# Surrogate-model predictions for known or invented materials

ML-DFT-r2SCAN gives Hf5Si3 on top of ZnO (000-1) an energy per unit interface area of -3.08 J m-2.

ML-DFT-r2SCAN gives NbPt2 on top of diamond (001) an energy per unit interface area of 4.46 J m-2.

ML-DFT-r2SCAN predicts that PtGe2 on top of AlGaN2 (0001) has an energy per unit interface area of 1.38 J m-2.

ML-DFT-r2SCAN predicts that HfNi2Ga on GaP(001) has an energy per unit interface area of 0.60 J m-2.

ML-DFT-r2SCAN gives Lu on top of Si (110), with interfacial H an energy per unit interface area of -1.73 J m-2.

ML-DFT-r2SCAN predicts that ErAu on top of Si (001), with interfacial In has an energy per unit interface area of 0.48 J m-2.

ML-DFT-r2SCAN gives YIr2 on top of CdTe (001) an energy per unit interface area of 0.46 J m-2.

ML-DFT-r2SCAN predicts that Y3Si5 on top of Ga2AsSb (110) has an energy per unit interface area of 0.02 J m-2.

ML-DFT-r2SCAN gives ZrMo2 on InAlAs2(001) an energy per unit interface area of 0.16 J m-2.

ML-DFT-r2SCAN gives TiGe2 on top of AlN (0001) an energy per unit interface area of 1.91 J m-2.

ML-DFT-r2SCAN gives ZrB2 on top of N-terminated diamond (111) an energy per unit interface area of 4.37 J m-2.

ML-DFT-r2SCAN predicts that Y5Ge3 on top of BeTe (001) has an energy per unit interface area of -0.47 J m-2.

ML-DFT-r2SCAN predicts that LaSi on top of 6H-SiC (0001) has an energy per unit interface area of 1.82 J m-2.

ML-DFT-r2SCAN gives HfB2 on top of AlP (110) an energy per unit interface area of 1.87 J m-2.

ML-DFT-r2SCAN predicts that Au3Cu on Cd2SeTe(001) has an energy per unit interface area of 0.62 J m-2.

ML-DFT-r2SCAN predicts that Pt5Ga3 on CdSe(0001) has an energy per unit interface area of 0.79 J m-2.

ML-DFT-r2SCAN gives Ti2N on top of BeTe (110) an energy per unit interface area of 1.14 J m-2.

ML-DFT-r2SCAN gives FeGe on top of InGaAs2 (110) an energy per unit interface area of 1.47 J m-2.

ML-DFT-r2SCAN gives Ca on top of In2AsP (001) an energy per unit interface area of -3.49 J m-2.

ML-DFT-r2SCAN predicts that Yb3Si5 on top of GaP (001) has an energy per unit interface area of 0.03 J m-2.

ML-DFT-r2SCAN gives Ca5Au3 on GaN(0001) an energy per unit interface area of 1.00 J m-2.

ML-DFT-r2SCAN predicts that Ti2Ga on top of CdTe (110) has an energy per unit interface area of 0.69 J m-2.

ML-DFT-r2SCAN gives Hf3Rh5 on top of InP (001) an energy per unit interface area of 0.51 J m-2.

ML-DFT-r2SCAN predicts that Hf2Pd on top of SiGe (110) has an energy per unit interface area of 0.29 J m-2.